# Properties predicted by machine learning

[ML-HSE06 + SOC] In0.8125Ga0.1875As/In0.4375Ga0.5625Sb on GaSb(001) (remark: this method failed a lab check): conduction band offset ΔE_c (positive if lower in In0.8125Ga0.1875As) = 0.78 eV
[ML-HSE06] orthorhombic strontium cadmium titanium oxide (Sr2CdTiO5) [No. 46]: estimated electronic band gap = 3.41 eV
[ML-r2SCAN+rVV10] C14H13N3Se7 [I-4]: estimated electronic band gap = 1.62 eV
[ML-r2SCAN] Gd3InO6 [R-3]: ε_s = 12.8